Surrogate-model predictions

* wurtzite GaN, fluorine at a nitrogen site paired with niobium substituting for gallium: surrogate HSE06 (remark: shallow levels aren't counted) thermodynamic charge transition level (+1/0) from the valence band 2.61 eV
* zinc-blende InP (F-43m), nearest-neighbor pair of an indium vacancy and a potassium atom occupying an indium site: ML-predicted HSE06 (remark: shallow levels aren't counted) thermodynamic charge transition level (-1/-2) from the valence band 0.94 eV
* monoclinic Ga2O3, I on O's site next to Na on Ga's site: ML-predicted HSE06 (remark: shallow levels aren't counted) +1/-1 charge-state transition energy above the VBM 1.71 eV
* cubic BN, manganese at a boron site paired with a fluorine atom at an interstitial site: surrogate HSE06 (remark: shallow levels aren't counted) thermodynamic charge transition level (0/-1) from the valence band 2.6 eV